# Machine-learning estimates for possibly hypothetical materials (not first-principles results)

| crystal | symmetry | functional | transverse sound speed [km/s] |
|---|---|---|---|
| La4Sb3As | Cmmm | ML-r²SCAN+rVV10 | 2.41 |